1. Ca5In6Te5S9(010) surface (Imm2), from the bulk band edges: ML-HSE06 ionization potential 5.96 eV
2. Cs2KYAs2(110) surface (Ibam), from the bulk band edges: ML-r2SCAN+rVV10 ionization potential 2.01 eV
3. C2H3CuN4Te(001) surface (P21/c), from the bulk band edges: ML-r2SCAN+rVV10 ionization potential 4.66 eV
4. MnO(PO4) (Pnma), (121)-oriented surface, from the bulk band edges: ML-HSE06 ionization potential 9.21 eV